# Estimates from a network trained on simulations for possibly hypothetical materials (not simulated directly)

Q: What does ML-r2SCAN meta-GGA give for the Zr2Si–Ga2AsP (001) interface?
A: The interface energy is 0.1 J/m².